We used a machine-learned model to estimate what the named method would give for every value below; these are not calculations or measurements. Some random noise has been added.

Based on ML-predicted r2SCAN, the segregation energy (dopant energy at the best interface site minus that inside the semiconductor) for the Zn_i defect at the NbGe2 (CrSi2 type)/Si(110) interface (remark: an idealized interface) is estimated at -2.4 eV.
The ML-predicted HSE06 functional places the pair binding strength (energy by which the neutral pair lies below its separate neutral constituents) for Pt at an interstitial site and the Au_i defect on neighbouring sites in tetragonal SrTiO3 at 2.0 eV.
The ML-predicted HSE06 prediction for the complex binding energy (sum of the two neutral formation energies minus that of the neutral pair) of Pt at a site normally held by Ge and Fe occupying one Ge site side by side in germanium is about 0.6 eV.
What does ML-predicted HSE06 give for the defect-pair binding energy (all species neutral, positive for attraction) of SiGe containing one Na atom in place of a host Si atom and one Zr atom in place of a host Ge atom as nearest neighbours? 2.5 eV.
For a substitutional Sb atom at the junction of amorphous Nb2O5 and Si(001) (remark: an idealized interface; a learned potential made the glass), we find the ML-predicted r2SCAN segregation energy (dopant energy at the best interface site minus that inside the semiconductor) to be -0.87 eV.
We consider germanium containing the H_i defect attached to the vacancy-dopant cluster B3V, for which the ML-predicted HSE06 sequential binding energy (energy with which the preformed neutral cluster holds one further neutral interstitial) is 2.86 eV.
Note on a vacancy whose nearest neighbours include two Mg and one As in Si (remark: all defects neutral): total vacancy-dopant binding energy with ML-predicted HSE06 is about 5.6 eV.
This section concerns substitutional H on the O site as a nearest neighbour of interstitial Zn in hexagonal La2O3, whose binding energy (separated minus paired, all defects neutral) in ML-predicted HSE06 is 3.1 eV.
At the ML-predicted HSE06 level, the pair binding energy (energy of the isolated neutral defects minus that of the neutral pair) for a defect pair in β-Si3N4 with Mn occupying one Si site next to an extra Na atom between lattice sites is 4.6 eV.
Within the ML-predicted HSE06 approximation, the complex binding energy (sum of the two neutral formation energies minus that of the neutral pair) for one H atom adsorbed on the sheet with an extra Cu atom on the monolayer as its nearest neighbour in monolayer MoSe2 takes the value about 1.6 eV.
For an interstitial Ag atom directly beside an interstitial Ti atom in MgO, ML-predicted HSE06 gives the pair stabilization energy (energy saved by combining two neutral defects into a neutral complex) as about 3.5 eV.
